Learned estimates of DFT results for known or invented materials

When CdSe0.875Te0.125/MgSe0.3125Te0.6875 on CdTe(001) is calculated with ML-HSE06 + spin-orbit coupling (remark: this method failed a lab check), the electron barrier from the first layer into the second is 1.4 eV.
We ran ML-HSE06 + spin-orbit coupling on the AlxGa1−xAs (x = 0.1875)–MgS1−xSex (x = 0.1875) heterointerface (substrate: GaAs(001)) (remark: this method failed a lab check) and found that its electron barrier from the first layer into the second is 0.3 eV.
We ran ML-HSE06 + spin-orbit coupling on In0.4375Ga0.5625As0.0625P0.9375/Al0.25Ga0.75As0.625Sb0.375 on AlAs0.8125Sb0.1875(001) (remark: this method failed a lab check) and found that its electron barrier from the first layer into the second is 0.2 eV.
When the In0.625Ga0.375As0.6875P0.3125–AlSb heterointerface (substrate: InAs(001)) is calculated with ML-HSE06 + spin-orbit coupling (remark: this method failed a lab check), the electron barrier from the first layer into the second is 1.2 eV.
We ran ML-HSE06 + spin-orbit coupling on the In0.3125Al0.4375Ga0.25As0.1875P0.8125–ZnSe1−xTex (x = 0.375) heterointerface (substrate: ZnSe(001)) (remark: this method failed a lab check) and found that its electron barrier from the first layer into the second is 0.1 eV.
When the GaSb–InxGa1−xSb (x = 0.0625) heterointerface (substrate: InAs(001)) is calculated with ML-HSE06 + spin-orbit coupling (remark: this method failed a lab check), the electron barrier from the first layer into the second is -0.1 eV.
When the ZnTe–InP heterointerface (substrate: InAs0.6875P0.3125(001)) is calculated with ML-HSE06 + spin-orbit coupling (remark: this method failed a lab check), the electron barrier from the first layer into the second is -1.1 eV.
We ran ML-HSE06 + spin-orbit coupling on the AlxGa1−xAs (x = 0.1875)–In0.125Al0.8125Ga0.0625P heterointerface (substrate: In0.0625Al0.75Ga0.1875As(110)) (remark: this method failed a lab check) and found that its electron barrier from the first layer into the second is -0.1 eV.